- Sr-Sc-Ni compound SrScNi (Cmcm, #63), (010) face: ML-RPBE adsorption energy of CH3 by RPBE 0.43 eV
- GaB (Pnma), (110) surface: an ML model of the study of adsorption in HSE06 (starting from r2SCAN's structures) adsorption energy of H by HSE06 -0.33 eV
- Hf-Nb-In compound Hf2NbIn (P4/mmm, #123), (100) face: ML-RPBE adsorption energy of H by RPBE -0.82 eV
- Ga-Sn compound GaSn2 (P6222, #180), (11-21) face: ML-r2SCAN meta-GGA adsorption energy of H by r2SCAN 0.33 eV
- Ni-Cu-Zn compound NiCuZn (C2/c, #15), (10-1) face: an ML model of the study of adsorption in HSE06 (starting from r2SCAN's structures) adsorption energy of H by HSE06 -0.61 eV
- AgTi2NbTe6 (C2/m), (100) surface: ML-RPBE adsorption energy of H2O by RPBE -0.29 eV
- erbium nickel germanide (ErNi5Ge5) (C2/m, #12), (20-1) face: an ML model of the study of adsorption in HSE06 (starting from r2SCAN's structures) adsorption energy of O by HSE06 -0.28 eV
- titanium tungsten molybdenum silicide (Ti3WMo2Si4) (P4mm, #99), (001) face: an ML model of the study of adsorption in HSE06+D4 (starting from r2SCAN's structures) adsorption energy of CO by HSE06+D4 -2.49 eV